Machine-learning estimates for materials that may not exist.

- Si0.45Zr0.31Al0.24O1.88 glass: ML-r2SCAN with HSE06's shift (remark: a learned potential made the glass; this method failed a lab check) predicted Tauc gap 5.67 eV